rhombohedral Ba3Hf2Ti3Ni10Ir3 (R3m)
functional: ML-r2SCAN
intensity reflection coefficient at 633 nm: 54 %